Learned estimates of DFT results for real and hypothetical materials.

ML-HSE06 with spin–orbit coupling run on junction between In0.0625Al0.875Ga0.0625N and GaN on GaN(10−10) (remark: this method failed a lab check) finished: valence band offset (In0.0625Al0.875Ga0.0625N relative to GaN) = -0.49 eV
ML-HSE06 with spin–orbit coupling run on GaAs/Si on Si0.5625Ge0.4375(001) (remark: this method failed a lab check) finished: valence band offset (GaAs relative to Si) = 0.32 eV
ML-HSE06 with spin–orbit coupling run on junction between In0.0625Al0.5Ga0.4375Sb and InAlAs (In fraction 0.0625) on InAs(001) (remark: this method failed a lab check) finished: valence band offset (In0.0625Al0.5Ga0.4375Sb relative to In0.0625Al0.9375As) = 0.67 eV
ML-HSE06 with spin–orbit coupling run on junction between AlAsP (P fraction 0.8125) and In0.1875Ga0.8125As0.5625P0.4375 on GaAs0.6875P0.3125(001) (remark: this method failed a lab check) finished: valence band offset (AlAs0.1875P0.8125 relative to In0.1875Ga0.8125As0.5625P0.4375) = -0.78 eV